A fitted model's guesses for known or invented materials (not first-principles results).

We ran ML-DFT-r2SCAN on NiCu3Zn2 (space group Cmmm) and found that its predicted energy gap is 0.00 eV.
We ran ML-DFT-r2SCAN on V$_{Ce}^{×}$ in Ba$_2$Ce$_3$Mg$_8$Cr$_3$S$_9$O$_{10}$ (space group P-1) (μ_Ce at the Ce-rich limit) and found that its E$_f$ is 4.98 eV.
When SrCaPb$_2$O$_6$ (space group Pmc2$_1$) is calculated with ML-DFT-r2SCAN, the effective mass of a hole (m*$_h$) is 2.02 m_e.
When the (101) surface of Mg3FeInN4 (space group P-42m) is calculated with ML-DFT-r2SCAN, the ionization potential is 3.77 eV.